monolayer arsenene on Fe(110) / ML-r²SCAN+rVV10 with HSE06 band edges (remark: this method failed a lab check) / electron injection barrier: 0.79 eV